Provenance: each value below was estimated by a machine-learned model emulating the named method, and none was calculated or measured. Some random noise has been added.

At the ML-HSE06 level, the binding energy (drop in energy from two distant neutral defects to one neutral pair) for a complex of an extra Ni atom between lattice sites and the Ag interstitial at nearest-neighbour separation in zinc-blende ZnSe is 1.1 eV.
Within the ML-HSE06 approximation, the total association energy (energy released when the vacancy and all dopants come together, all species neutral) for a cluster of one Al and three C substituted next to a vacancy in Ge takes the value 0.7 eV.
For As substituting for Ge in the first coordination shell of Ba on the Ge sublattice in germanium (remark: all defects neutral), the defect-pair binding energy expected from ML-HSE06 is about 1.5 eV.
ML-HSE06 | a vacant Zr site and Pd occupying one Si site on neighbouring sites in ZrSiO4 | pairing energy (isolated neutral defects minus neutral pair, positive if bound) | 2.44 eV
The ML-HSE06 pair binding strength (energy by which the neutral pair lies below its separate neutral constituents) for Ta occupying one Ge site and the C_i defect in adjacent positions in the SiGe (F-43m) lattice is about 2.9 eV.
The ML-HSE06 data give the binding energy (energy released when two neutral defects form a neutral pair) for CeO2 (Fm-3m) containing the Cl_i defect and Si on the O sublattice as nearest neighbours as 0.8 eV.
